# Approximate values from a learned model for materials that may not exist

With ML-r2SCAN+rVV10, we obtain for K2VI5 (I4mm, No. 107) a hole mass of 1.60 m_e.